ML estimates for known or invented materials

At the ML-r2SCAN+U level, NaAgCu2O4 in P2/m shows a hole effective mass mh* of 1.73 m₀. At the ML-r2SCAN+rVV10 level, Fm-3m Xe(110) on R-3 La4Ti3O12(0001) (remark: this method failed a lab check) shows an interface separation energy of 0.23 J m⁻². At the ML-r2SCAN+rVV10 level, glassy B61Si39 (density 2.310 g/cm³) (remark: a learned potential made the glass) shows a formation energy relative to the pure elements of 0.31 eV atom⁻¹. According to ML-HSE06 + spin-orbit coupling, In0.5625Ga0.4375P/InP on AlAs(001) (remark: this method failed a lab check) has a conduction band offset ΔEc (positive if lower in the first layer) of -0.26 eV. According to ML-DFT-r2SCAN, the (010) face of orthorhombic Hf3Pd12Zn in Cmcm, orthorhombic has a γ_surf of 1.57 J m⁻². At the ML-DFT-r2SCAN level, the (100) face of cubic Ti7Ru17Si8 in Fm-3m, cubic shows a γ_surf of 2.84 J m⁻². At the ML-r2SCAN+rVV10 level, the Ge–S antisite pair in monoclinic SrGe3S4 in Pm, monoclinic (charge: 0) shows an E_f (close antisite pair) of 2.61 eV. At the ML-DFT-r2SCAN level, ZnMgAlPN4 in P21/c shows a G of 99 GPa. According to ML-DFT-r2SCAN, the (010) face of orthorhombic Ti5Te in Cmmm, orthorhombic has a γ_surf of 1.21 J m⁻². According to ML-r2SCAN with HSE06 band edges, the Ti3Au/diamond(110) metal-semiconductor junction (remark: this method failed a lab check) has an n-type barrier height of 4.34 eV. At the ML-DFT-HSE06 level, C16H11N3 in P-1 shows an estimated band gap of 2.74 eV. According to ML-r2SCAN with HSE06's shift, glassy SiO2-Na2O-K2O (molar ratio 62.1:22.1:15.9) (remark: a learned potential made the glass; this method failed a lab check) has an estimated optical band gap (Tauc) of 5.09 eV. At the ML-r2SCAN+rVV10 level, NaTl4S3Cl17 in C2/c shows a hole effective mass mh* of 5.7 m₀. At the ML-r2SCAN+rVV10 level, the NbSe2/1L-MoSSe (S side down) junction shows an ideal work of separation (unrelaxed) of 0.31 J m⁻². At the ML-DFT-r2SCAN level, rhombohedral Nb8GaC4N in R3m, rhombohedral shows a ρ(300 K) of 62 μΩ-cm. At the ML-r2SCAN+rVV10 with HSE06 band edges level, tetragonal ZnGa2S4(100) covered by cubic C(110) shows a valence band offset ΔEv (positive if lower in the substrate) of 0.01 eV.